Tl2SiF6 (thallium hexafluorosilicate) in Fm-3m, no. 225, at T = 300 K
functional: ML-r2SCAN+rVV10
isotopically pure lattice thermal conductivity: 0.78 W/(m K)